Machine-learning estimates, not calculations

| Crystal | Functional | Remark | W_sep [J m⁻²] |
|---|---|---|---|
| Pb(001) on Pd2Si(11−21) (Fe2P structure) | ML-r²SCAN+rVV10 | this method has passed no lab check, and failed one on pairs that react | 1.49 |
| P63/mmc Ti(10-10) on P213 PtAl(100) | ML-r²SCAN+rVV10 | - | 3.92 |
| film of P6/mmm HfB2 (10-11) on Fm-3m LaP (100) | ML-r²SCAN+rVV10 | this method failed a lab check: work of separation | 1.87 |
| film of P6/mmm LaGa2 (10-12) on P42/mnm IrO2 (110) | ML-r²SCAN+rVV10 | - | 3.49 |
| interface between Ni (111) and anti-CdI2-type Ta2C (0001) | ML-r²SCAN+rVV10 | this method has passed no lab check, and failed one on pairs that react | 5.62 |
| film of I4/m Nb5Se4 (110) on I4/mmm Na2HgO2 (110) | ML-r²SCAN+rVV10 | this method failed a lab check: work of separation | 1.05 |
| Pm-3m FeNi3(111) on F-43m AlSb(111)A | ML-r²SCAN+rVV10 | this method failed a lab check: work of separation | 2.39 |
| interface between Co (0001) and Ca-terminated orthorhombic perovskite-type CaSnO3 (010) | ML-r²SCAN+rVV10 | this method failed a lab check: a work of adhesion's change between two substrates | 1.18 |